Machine-learning estimates, not calculations

{"formula": "hafnon (hafnium silicate)", "case": "Cl–Na defect pair (Cl_{O}–Na_{Si})", "xc": "surrogate HSE06 hybrid DFT", "Eb (Cl_{O}^• + Na_{Si}^• → (Cl_{O}-Na_{Si})^••, isolated defects minus complex) [eV]": 1.56}
{"formula": "ferroelectric orthorhombic hafnium oxide", "case": "P–Te defect pair (P_{Hf}–Te_{O})", "xc": "ML-predicted HSE06 hybrid DFT", "Eb (P_{Hf}′′′ + Te_{O}^× → (P_{Hf}-Te_{O})′′′, isolated defects minus complex) [eV]": 1.63}
{"formula": "c-silicon", "case": "Al–Na defect pair (Al_{Si}–Na_{i})", "xc": "surrogate HSE06 hybrid DFT", "Eb (EF at the VBM, isolated defects minus complex) [eV]": 0.57}
{"formula": "alpha-quartz SiO2", "sg": "P3221", "case": "Cu on Si's site next to Sn on Si's site", "xc": "surrogate HSE06 hybrid DFT", "Eb (Cu_{Si}′ + Sn_{Si}^× → (Cu_{Si}-Sn_{Si})′, isolated defects minus complex) [eV]": 0.54}
{"formula": "wurtzite GaN", "sg": "P63mc", "case": "interstitial Be next to interstitial Be", "xc": "ML-predicted HSE06 hybrid DFT", "Eb (Be_{i}^•• + Be_{i}^•• + 3 e⁻ → (Be_{i}-Be_{i})^•, isolated defects minus complex) [eV]": -0.05}
{"formula": "c-indium oxide", "case": "Be–Zr defect pair (Be_{In}–Zr_{In})", "xc": "ML-HSE06 hybrid DFT", "Eb (Be_{In}^× + Zr_{In}^• → (Be_{In}-Zr_{In})^•, isolated defects minus complex) [eV]": 0.2}
{"formula": "hexagonal boron nitride", "case": "Zr–vacancy defect pair (Zr_{B}–V_{B})", "xc": "estimated HSE06 hybrid DFT", "Eb (neutral pair from neutral constituents, isolated defects minus complex) [eV]": 5.77}
{"formula": "α-Al2O3", "sg": "R-3c", "case": "interstitial Cl next to interstitial Cu", "xc": "ML-predicted HSE06 hybrid DFT", "Eb (Cl_{i}^• + Cu_{i}^• → (Cl_{i}-Cu_{i})^••, isolated defects minus complex) [eV]": 0.44}
{"formula": "zinc-blende Si0.5Ge0.5", "sg": "F-43m", "case": "O–vacancy defect pair (O_{Si}–V_{Ge}), an ordered alloy", "xc": "surrogate HSE06 hybrid DFT", "Eb (neutral pair from neutral constituents, isolated defects minus complex) [eV]": 2.63}
{"formula": "cubic gallium arsenide", "case": "Cu–Li defect pair (Cu_{Ga}–Li_{Ga})", "xc": "ML-HSE06 hybrid DFT", "Eb (neutral pair from neutral constituents, isolated defects minus complex) [eV]": 0.44}
{"formula": "β-Ga2O3", "sg": "C2/m", "case": "Ba on Ga's site next to Be on Ga's site", "xc": "ML-predicted HSE06 hybrid DFT", "Eb (EF at the CBM, isolated defects minus complex) [eV]": 0.17}
{"formula": "IGZO", "sg": "P2/m", "case": "Be–N defect pair (Be_{Ga}–N_{O}), an ordered alloy", "xc": "surrogate HSE06 hybrid DFT", "Eb (EF at the VBM, isolated defects minus complex) [eV]": 2.3}
{"formula": "ordered Hf0.5Zr0.5O2", "sg": "Pc", "case": "Al–Si defect pair (Al_{Zr}–Si_{Zr}), an ordered alloy", "xc": "surrogate HSE06 hybrid DFT", "Eb (Fermi level at the host's own trapped hole's level, isolated defects minus complex) [eV]": 0.64}
{"formula": "monoclinic zirconia", "case": "Nb–Nb defect pair (Nb_{Zr}–Nb_{Zr})", "xc": "ML-predicted HSE06 hybrid DFT", "Eb (Fermi level at the host's own trapped hole's level, isolated defects minus complex) [eV]": -0.08}
{"formula": "ceria (CeO2)", "case": "complex of a N atom occupying an O lattice site and vanadium at an interstitial site", "xc": "ML-predicted HSE06 hybrid DFT", "Eb (N_{O}′ + vanadium_{i}^••• → (N_{O}-vanadium_{i})^••, isolated defects minus complex) [eV]": 1.38}
{"formula": "rutile germanium dioxide", "case": "Zr–vacancy defect pair (Zr_{Ge}–V_{O})", "xc": "ML-HSE06 hybrid DFT", "Eb (EF at the CBM, isolated defects minus complex) [eV]": 0.04}
{"formula": "zinc-blende silicon carbide", "case": "In–F defect pair (In_{Si}–F_{i})", "xc": "ML-HSE06 hybrid DFT", "Eb (neutral pair from neutral constituents, isolated defects minus complex) [eV]": 2.02}
{"formula": "wurtzite ZnO", "sg": "P63mc", "case": "Ca on Zn's site next to Zr on Zn's site", "xc": "surrogate HSE06 hybrid DFT", "Eb (neutral pair from neutral constituents, isolated defects minus complex) [eV]": 0.11}
{"formula": "2H-tungsten diselenide", "case": "Li–S defect pair (Li_{W}–S_{Se})", "xc": "ML-predicted HSE06 hybrid DFT", "Eb (EF at the CBM, isolated defects minus complex) [eV]": 0.14}
{"formula": "magnesium oxide", "sg": "Fm-3m", "case": "complex of a Zn atom occupying a Mg lattice site and vanadium at an interstitial site", "xc": "ML-predicted HSE06 hybrid DFT", "Eb (Zn_{Mg}^× + vanadium_{i}^× → (Zn_{Mg}-vanadium_{i})^×, isolated defects minus complex) [eV]": 0.92}